crystal & space group & functional & hole density of states mass [m_e] \\
\hline
C2H3F2NS & P-1 & ML-r2SCAN+rVV10 & 8.1 \\
Ag$_6$F$_{13}$ & P-1, no. 2 & ML-r2SCAN+U & 6.3 \\
K$_2$NdO$_{15}$P$_5$ & Cc, no. 9 & ML-r²SCAN & 12.6 \\
As$_2$CsKLi$_4$ & Pmm2, no. 25 & ML-r2SCAN+rVV10 & 1.71 \\
InS$_4$Sr$_2$ & Pnma, no. 62 & ML-r2SCAN+rVV10 & 4.9 \\
Sc2CClF & P3m1 & ML-r2SCAN+rVV10 & 5.8 \\
FNa$_5$O$_{13}$Si$_4$Y$_2$ & P2$_1$/m, no. 11 & ML-r²SCAN & 7.4 \\
Rb2KGaCl6 & P21/c & ML-r2SCAN+rVV10 & 16.0 \\
Se$_4$Tl$_2$Zn & I-42m, no. 121 & ML-r2SCAN+rVV10 & 1.45 \\
NiH6Cl2 & C2/m & ML-r2SCAN+rVV10 & 4.9 \\
In3V2F9 & R-3c & ML-r2SCAN+U & 14.8 \\
MgNi$_2$O$_6$W & P2$_1$/c, no. 14 & ML-r2SCAN+U & 8.6 \\